Q: What does ML-r²SCAN+rVV10 with HSE06 band edges give for the cubic Li2Te(110)/cubic MgSe(100) heterointerface, fit 2?
A: The valence band offset of Li2Te with respect to MgSe is 0.36 eV.

Task: estimate the ML-r²SCAN result for the (107) surface of tetragonal Co5Fe4S4 (space group I4/mmm, tetragonal).
Answer: WF 4.55 eV

Task: estimate the ML model of the study of adsorption in HSE06 (starting from r²SCAN's structures) result for the (201) surface of Mg5Cd4Fe2Au4 (space group C2/m).
Answer: HSE06 adsorption energy of S -1.59 eV

Task: estimate the ML-r²SCAN with hybrid band edges result for the ML MoSe2–amorphous Ge0.4Zr0.6O2 interface (remark: a learned potential made the glass; this method failed a lab check).
Answer: conduction band offset of Zr0.6Ge0.4O2 with respect to MoSe2 1.19 eV

Q: What does ML-r²SCAN+rVV10 give for the (11-22) surface of trigonal Y4N3Br (space group P3m1, trigonal)?
A: The specific surface energy is 1.27 J m⁻².

Task: estimate the ML-r²SCAN with hybrid band edges, after melting in r²SCAN result for the Si–amorphous Y0.9La0.1O1.29N0.14 interface (remark: this method failed a lab check).
Answer: conduction band offset of Y0.9La0.1O1.29N0.14 with respect to Si 1.42 eV

Task: estimate the ML-r²SCAN result for amorphous SiO2/HfO2 with an oxide layer of 50% Ce and 50% Tc (remark: a learned potential made the glass; this method failed a lab check; the HfO2 is largely crystalline).
Answer: shift in threshold voltage -0.403 V

Task: estimate the ML-r²SCAN result for the (10-10) surface of trigonal scandium tellurate (Sc2TeO6) (space group P321, trigonal).
Answer: ionization potential (IP) 7.28 eV

Task: estimate the ML-r²SCAN+rVV10 result for tetragonal Y6In3Au2 (space group I4/mmm, tetragonal).
Answer: ΔE_f -0.67 eV per atom

Task: estimate the ML-HSE06 result for the Li_Nd defect in hexagonal NdCd3P3 (space group P63/mmc, hexagonal) (remark: further charges may be stable; 4f levels left out).
Answer: trap level E_t − E_v (0/-) 0.00 eV

Task: estimate the ML-r²SCAN result for cubic Th4Rh7Sb6 (space group Im-3m, cubic).
Answer: ΔE_f -0.96 eV per atom

Task: estimate the ML-r²SCAN result for (Dy,In)O_x-inserted amorphous SiO2/HfO2 (inserted cations: 75% Dy, 25% In) (remark: a learned potential made the glass; this method failed a lab check; the HfO2 is largely crystalline).
Answer: shift in threshold voltage -0.316 V

Q: What does ML-r²SCAN+D3 give for amorphous arsenic-antimony-selenium (30 at.% As, 6 at.% Sb and 64 at.% Se) (remark: a learned potential made the glass)?
A: The formation energy per atom is -0.03 eV per atom.

Q: What does ML-HSE06 + spin-orbit coupling give for AlAs/Al0.3125Ga0.6875As0.8125Sb0.1875, coherently strained to (001)-oriented In0.5Al0.5As (remark: this method failed a lab check)?
A: The conduction band offset of Al0.3125Ga0.6875As0.8125Sb0.1875 with respect to AlAs is -0.04 eV.

Task: estimate the ML-r²SCAN result for tetragonal IrSeAl2 (space group P4/mmm, tetragonal).
Answer: predicted E_gap 0.00 eV

Q: What does ML-r²SCAN give for orthorhombic Pd3Sn2Ge (space group Pnma, orthorhombic)?
A: The ΔE_f is -0.46 eV per atom.

Q: What does ML-r²SCAN+rVV10 give for amorphous Si34.6Y4.7O29.8N31 (remark: a learned potential made the glass)?
A: The tensile modulus is 152 GPa.

Task: estimate the ML-r²SCAN+rVV10 result for the (102) surface of tetragonal BeSiP2 (space group I-42d, tetragonal).
Answer: specific surface energy 1.42 J m⁻²

Task: estimate the ML-r²SCAN result for V3WSi4 (space group P-6m2).
Answer: r2SCAN plasma frequency 3.14 eV

Q: What does ML-r²SCAN give for Sr3Dy2Ag5O10 (space group P4/mmm) (remark: 4f levels left out)?
A: The predicted E_gap is 0.00 eV.

Q: What does ML-r²SCAN+rVV10 with HSE06 band edges give for tetragonal AgAlSe2(101) with a cubic HfC(100) overlayer (remark: this method failed a lab check)?
A: The electron Schottky barrier is 1.17 eV.

Q: What does ML-r²SCAN+rVV10 give for amorphous gallium-antimony-phosphorus-tellurium (29 at.% Ga, 13 at.% Sb, 9 at.% P and 49 at.% Te) (remark: a learned potential made the glass)?
A: The mass per unit volume is 5.35 g/cm3.

Task: estimate the ML-r²SCAN result for NdCo4B4 (space group P42/n) (remark: 4f levels left out).
Answer: predicted E_gap 0.00 eV

Q: What does ML-r²SCAN give for monoclinic BaSn(TaO4)2 (space group C2/m, monoclinic)?
A: The ε_s is 11.8.

Task: estimate the ML model of a learned potential result for melt-quenched amorphous Sr0.67Si0.3Ta0.03OxNy (N/(N+O) = 0.34).
Answer: density (d) 4.20 g/cm3

Q: What does ML-r²SCAN give for the (110) surface of tetragonal PbHo2S4 (space group I-42d, tetragonal) (remark: 4f levels left out)?
A: The ionization potential (IP) is 5.63 eV.

Task: estimate the ML-r²SCAN result for the (001) surface of tetragonal Pt5InSi (space group P4/mmm, tetragonal).
Answer: specific surface energy 1.72 J m⁻²

Task: estimate the ML-HSE06 + spin-orbit coupling result for Ga0.875In0.125As/Al0.625Ga0.375As0.875P0.125, coherently strained to (001)-oriented GaAs (remark: this method failed a lab check).
Answer: valence band offset of In0.125Ga0.875As with respect to Al0.625Ga0.375As0.875P0.125 0.46 eV

Task: estimate the ML-r²SCAN on a learned potential's paths result for Sr_i diffusion in cubic strontium aluminate (SrAl2O4) (space group Fd-3m, cubic) (ion charge: 2, path: the easiest).
Answer: diffusion energy barrier 0.70 eV

Task: estimate the ML-r²SCAN result for trigonal YGa7N8 (space group P3m1, trigonal) (remark: without LO-TO splitting).
Answer: top zone-centre optical mode 714 cm⁻¹

Q: What does ML-RPBE give for the (001) surface of tetragonal ZrNiRh2 (space group P4/mmm, tetragonal)?
A: The S adsorption energy (RPBE) is -2.59 eV.

Task: estimate the ML-HSE06 + spin-orbit coupling result for Ga0.1875In0.8125As/AlSb0.75As0.25, coherently strained to (001)-oriented In0.875Al0.125As (remark: this method failed a lab check).
Answer: valence band offset of In0.8125Ga0.1875As with respect to AlAs0.25Sb0.75 -0.08 eV